{"compound": "intermetallic SnPd2Al", "space_group": "P63/mmc", "method": "ML-r2SCAN", "volume-normalized absorption cross section of a small nanosphere in water (400–700 nm) [μm²/μm³]": 18}
{"compound": "intermetallic CaLaRh4", "space_group": "F-43m", "method": "ML-r2SCAN", "volume-normalized absorption cross section of a small nanosphere in water (400–700 nm) [μm²/μm³]": 17}
{"compound": "Ti2Ge3Si", "space_group": "Pmma", "method": "ML-r2SCAN", "volume-normalized absorption cross section of a small nanosphere in water (400–700 nm) [μm²/μm³]": 9}
{"compound": "Ca5In3Ni2Sn3Ir3", "space_group": "Cmc21", "method": "ML-r2SCAN", "volume-normalized absorption cross section of a small nanosphere in water (400–700 nm) [μm²/μm³]": 20}
{"compound": "Sc5Pt4Zn", "space_group": "P4/mmm", "method": "ML-r2SCAN", "volume-normalized absorption cross section of a small nanosphere in water (400–700 nm) [μm²/μm³]": 30}
{"compound": "SrIr", "space_group": "Pm-3m", "method": "ML-r2SCAN", "volume-normalized absorption cross section of a small nanosphere in water (400–700 nm) [μm²/μm³]": 23}
{"compound": "CaYMg14", "space_group": "P-6m2", "method": "ML-r2SCAN", "volume-normalized absorption cross section of a small nanosphere in water (400–700 nm) [μm²/μm³]": 12}
{"compound": "AlRh6Ge (aluminum rhodium germanide)", "space_group": "P4/mmm", "method": "ML-r2SCAN", "volume-normalized absorption cross section of a small nanosphere in water (400–700 nm) [μm²/μm³]": 10}
{"compound": "intermetallic HfNbTiFe", "space_group": "F-43m", "method": "ML-r2SCAN", "volume-normalized absorption cross section of a small nanosphere in water (400–700 nm) [μm²/μm³]": 12}
{"compound": "Hf4Os7Ge6", "space_group": "Im-3m", "method": "ML-r2SCAN", "volume-normalized absorption cross section of a small nanosphere in water (400–700 nm) [μm²/μm³]": 6.6}
{"compound": "intermetallic Rh5IrGa6", "space_group": "Immm", "method": "ML-r2SCAN", "volume-normalized absorption cross section of a small nanosphere in water (400–700 nm) [μm²/μm³]": 15}
{"compound": "intermetallic Ca6PrZn", "space_group": "I4/mmm", "method": "ML-r2SCAN", "volume-normalized absorption cross section of a small nanosphere in water (400–700 nm) [μm²/μm³]": 53}
{"compound": "LaTiGeZn2", "space_group": "Imm2", "method": "ML-r2SCAN", "volume-normalized absorption cross section of a small nanosphere in water (400–700 nm) [μm²/μm³]": 15}
{"compound": "Ca2Ir2Ga", "space_group": "C2/m", "method": "ML-r2SCAN", "volume-normalized absorption cross section of a small nanosphere in water (400–700 nm) [μm²/μm³]": 15}
{"compound": "intermetallic Y2PtAuZn4", "space_group": "Amm2", "method": "ML-r2SCAN", "volume-normalized absorption cross section of a small nanosphere in water (400–700 nm) [μm²/μm³]": 18}
{"compound": "intermetallic SrCu4Ag8", "space_group": "I4/mmm", "method": "ML-r2SCAN", "volume-normalized absorption cross section of a small nanosphere in water (400–700 nm) [μm²/μm³]": 32}
{"compound": "Mg6IrV2", "space_group": "P-62m", "method": "ML-r2SCAN", "volume-normalized absorption cross section of a small nanosphere in water (400–700 nm) [μm²/μm³]": 14}
{"compound": "NiGe2Ag4", "space_group": "R-3m", "method": "ML-r2SCAN", "volume-normalized absorption cross section of a small nanosphere in water (400–700 nm) [μm²/μm³]": 19}
{"compound": "intermetallic MnCu4Sn12", "space_group": "Im-3", "method": "ML-r2SCAN", "volume-normalized absorption cross section of a small nanosphere in water (400–700 nm) [μm²/μm³]": 8.9}
{"compound": "intermetallic ZrRh6Au", "space_group": "P4/mmm", "method": "ML-r2SCAN", "volume-normalized absorption cross section of a small nanosphere in water (400–700 nm) [μm²/μm³]": 11}
{"compound": "intermetallic Pd9CuSn2", "space_group": "P4/mmm", "method": "ML-r2SCAN", "volume-normalized absorption cross section of a small nanosphere in water (400–700 nm) [μm²/μm³]": 16}
{"compound": "intermetallic CsAuGa5", "space_group": "P4/mmm", "method": "ML-r2SCAN", "volume-normalized absorption cross section of a small nanosphere in water (400–700 nm) [μm²/μm³]": 12}
{"compound": "Pt3Cu2B (platinum copper boride)", "space_group": "P4332", "method": "ML-r2SCAN", "volume-normalized absorption cross section of a small nanosphere in water (400–700 nm) [μm²/μm³]": 16}
{"compound": "ZrAl3Cr2In10Ga5", "space_group": "P31m", "method": "ML-r2SCAN", "volume-normalized absorption cross section of a small nanosphere in water (400–700 nm) [μm²/μm³]": 8.3}
{"compound": "intermetallic CaBi", "space_group": "I4/mmm", "method": "ML-r2SCAN", "volume-normalized absorption cross section of a small nanosphere in water (400–700 nm) [μm²/μm³]": 26}
{"compound": "Hf4Sc2Si4Ag3Pd7", "space_group": "Immm", "method": "ML-r2SCAN", "volume-normalized absorption cross section of a small nanosphere in water (400–700 nm) [μm²/μm³]": 14}
{"compound": "intermetallic ZrIrGa2", "space_group": "Cmcm", "method": "ML-r2SCAN", "volume-normalized absorption cross section of a small nanosphere in water (400–700 nm) [μm²/μm³]": 14}
{"compound": "intermetallic LaMn5Ga7", "space_group": "Imm2", "method": "ML-r2SCAN", "volume-normalized absorption cross section of a small nanosphere in water (400–700 nm) [μm²/μm³]": 13}
{"compound": "ZrMn2H4 (zirconium manganese hydride)", "space_group": "I41/a", "method": "ML-r2SCAN", "volume-normalized absorption cross section of a small nanosphere in water (400–700 nm) [μm²/μm³]": 17}
{"compound": "intermetallic Ca4Pd2In5", "space_group": "P2/m", "method": "ML-r2SCAN", "volume-normalized absorption cross section of a small nanosphere in water (400–700 nm) [μm²/μm³]": 27}
{"compound": "intermetallic La5Mg", "space_group": "C2/m", "method": "ML-r2SCAN", "volume-normalized absorption cross section of a small nanosphere in water (400–700 nm) [μm²/μm³]": 15}
{"compound": "intermetallic Y2PdZn", "space_group": "P21/m", "method": "ML-r2SCAN", "volume-normalized absorption cross section of a small nanosphere in water (400–700 nm) [μm²/μm³]": 29}